Surrogate-model predictions

{"formula": "SiC", "sg": "P63mc", "case": "Sn migration by the vacancy mechanism, 4H, on Si's site, paired with a vacancy of Si, charge +1", "xc": "estimated r2SCAN", "migration barrier [eV]": 6.35}
{"formula": "monoclinic hafnium oxide", "case": "complex of substitutional P on the O site and substitutional Zr on the Hf site", "xc": "ML-estimated HSE06", "remark": "shallow levels aren't counted", "transition level below conduction band (+5/+3) [eV]": 3.78}